Properties predicted by machine learning for known or invented materials (not calculations)

With ML-r2SCAN+rVV10 with HSE06 band edges, we obtain for monolayer MoSSe (S side down) on TiSe2 (remark: this method failed a lab check) an electron barrier of 1.03 eV.
With ML-r2SCAN+rVV10, we obtain for Sc3SBr7 in No. 156 a mean electron effective mass of 2.26 m_e.
With ML-r2SCAN+rVV10 with HSE06 band edges, we obtain for Fd-3m MgSc2S4(110) on F-43m GaAs(100), fit 2 a valence offset (film less substrate) of -2.03 eV.
Calculations on amorphous silicon scandium strontium oxide (Si0.53Sc0.25Sr0.22O1.655) with an ML model of a learned potential yield a density of 3.18 g/cm³.
Calculations on amorphous tantalum aluminum oxide (Ta0.52Al0.48O2.02) with ML-r2SCAN+rVV10 (remark: a learned potential made the glass) yield a density of 6.03 g/cm³.
Calculations on Rb2NaP in No. 194 with ML-HSEsol yield an electronic permittivity of 5.53.
Calculations on Cl2SnFe in No. 166 with ML-r²SCAN yield a formation energy of -0.62 eV/atom.
With ML-r2SCAN with HSE06 band edges, we obtain for a Li(Sr) center in Sr3MgPtO6 in No. 167 (remark: further charges may be stable) a transition level above valence band (0/-1) of 0.92 eV.
Calculations on a ZnBeTe2(102) slab in No. 122 with ML-r²SCAN yield an ionization energy of 5.52 eV.
Calculations on MgNi2Sn2 in No. 164 with ML-r²SCAN yield a formation energy of -0.24 eV/atom.
Calculations on CuC3N2H4Cl3 in No. 2 with ML-r2SCAN+rVV10 yield a hole mass of 9.1 m_e.
With ML-r²SCAN, we obtain for TiSc deposited on Al2O3 (remark: a learned potential made the glass) a unrelaxed work of separation of 4.41 J/m².
With ML-r2SCAN+rVV10, we obtain for Sr6PdPt in No. 38 a bulk modulus of 20.3 GPa.
With ML-HSE, we obtain for CsRbCo2Br8 in No. 82 an estimated band gap of 1.83 eV.
With ML-r2SCAN+rVV10 with HSE06 band edges, we obtain for Fm-3m CdF2(111) on P4mm BaTiO3(100) a valence offset (film less substrate) of -2.24 eV.
With ML-HSE, we obtain for Tl2Mn3Te6 in No. 12 an estimated band gap of 0.00 eV.